Surrogate-model predictions

According to estimated r2SCAN+rVV10, I4/mcm CoSn2(101) on Cmcm VB(010) has a work of separation W_sep of 3.13 J m-2.
At the estimated r2SCAN+rVV10 level, TiPtGe (110) [F4̄3m] covered by ZrO₂ (100) [P4₂/nmc] shows a work of separation W_sep of 2.07 J m-2.